Calculated results with some random noise added

We ran approximate HSE06 on Ge on Si's site next to a vacancy of Si in 4H-SiC (remark: Ge_Si–v_Si can rearrange into a lower defect) and found that its transition level above valence band (-1/-2) is 3.03 eV. When the nearest-neighbour pair of N on the O sublattice and the V_O defect in θ-Al2O3 is calculated with approximate HSE06 (remark: a lower state of N_O–v_O(+2) may be missing), the +3/+2 level, VBM-referenced is 0.32 eV. We ran approximate HSE06 on the 1NN complex of F on the O sublattice with Zr on the Ga sublattice in beta-Ga2O3 (remark: F_O–Zr_Ga(0) has rearranged away from the named sites; at or just beyond a band edge in HSE06) and found that its E(+2/0) − E_VBM is 4.82 eV. When C occupying one N site as a nearest neighbour of a single Hf atom replacing Al in wurtzite AlN (P63mc) is calculated with approximate HSE06, the +1/0 ionization level above the VBM is 0.81 eV.